Estimates for ideal, clean interfaces

[ML-estimated r²SCAN+rVV10] tetragonal Co₂B (101) with a hexagonal YB₂ (10-10) overlayer: work of separation = 5.74 J/m²